## AuMg₂Ru(103) (P4/mmm)
ML-r²SCAN results
work function: 4.1 eV

## Cl₄MgSb₄Zn(001) (Cm)
ML-r2SCAN+rVV10 results
ionization energy: 5.4 eV